Surrogate-model predictions

compound; functional; work of separation [J m-2]
hexagonal titanium monoselenide (10-10) on top of hexagonal niobium diboride (11-20); estimated r²SCAN+rVV10; 2.3
I4/mmm Gd2BiO2(001) on Cmcm TaB(111); estimated r²SCAN+rVV10; 2.7